Estimated by a model fitted to DFT

ML-HSE run on cubic Y2O3 (Ia-3), Ga on O's site next to Si on Y's site (remark: shallow levels aren't counted) finished: transition level above valence band (+4/+2) = 2.47 eV
ML-estimated HSE run on wurtzite AlN (P63mc), Li on Al's site next to Sn on Al's site (remark: shallow levels aren't counted) finished: transition level above valence band (0/-1) = 1.34 eV